## Tl(0001) grown on Pd2B(101), fit 4
ML-r²SCAN+rVV10 results
remark: this method failed a lab check
W_sep: 1.86 J m⁻²

## germanium-arsenic-tellurium-sulfur glass (20 at.% Ge, 23 at.% As, 14 at.% Te and 43 at.% S)
an ML model of a learned potential results
density: 3.58 g cm⁻³

## BaCa2Po3Te3 (I-43m)
ML-HSE results
predicted band gap E_g: 0.62 eV

## CaZrO3/SrHf0.75Sn0.25O3 on SrSnO3(001)
an ML model of a dielectric-dependent hybrid + SOC results
remark: this method failed a lab check
valence band offset of CaZrO3 with respect to SrHf0.75Sn0.25O3: 0.16 eV

## La2TaVN5 (lanthanum tantalum vanadium nitride) (P21)
ML-r²SCAN results
predicted band gap E_g: 0.00 eV

## MgAl2O4(111) grown on NbBO4(100)
ML-r²SCAN+rVV10 results
remark: this method failed a lab check
W_sep: 1.76 J m⁻²

## CaYO2Cl (C2/m), at 300 kelvin
ML-r²SCAN results
lattice thermal conductivity κ_l in the absence of isotopic disorder: 5.0 W/m·K

## OsP2(101) on a Ba2CaWO6(001) substrate
ML-r²SCAN+rVV10 with HSE06 band edges results
valence band offset of OsP2 with respect to Ba2CaWO6: 2.83 eV